Surrogate-model predictions for possibly hypothetical materials:

SrPd2Mn9(101) surface [I41/amd]; ML-r2SCAN; E_surf: 1.37 J/m^2
CoV2O6(01-1) surface [P-1]; ML-r2SCAN+U; E_surf: 0.61 J/m^2